Machine-learning estimates, not calculations

ML-estimated r²SCAN+rVV10 gives Pnma Ir<sub>3</sub>Si<sub>4</sub> (100) deposited on Fm-3m Fe<sub>3</sub>Si (100) a W<sub>sep</sub> of 4.44 J/m^2.